# Neural-network predictions for real and hypothetical materials (not calculations)

When single-layer ZrSe₂ supported on Ag(110) is calculated with ML-r2SCAN+rVV10 with HSE06 band edges (remark: this method failed a lab check), the φ_Bn is 0.22 eV.

When monolayer ZrNCl on W(111) is calculated with ML-r2SCAN+rVV10 with HSE06 band edges (remark: this method failed a lab check), the φ_Bn is -0.07 eV.